{"compound": "Sr6Se5S", "space_group": "#12", "method": "ML-r²SCAN+rVV10", "crystal binding energy relative to isolated atoms [eV/atom]": 4.77}
{"compound": "Cs5AgP2", "space_group": "P63/mmc", "method": "ML-r²SCAN+rVV10", "crystal binding energy relative to isolated atoms [eV/atom]": 2.18}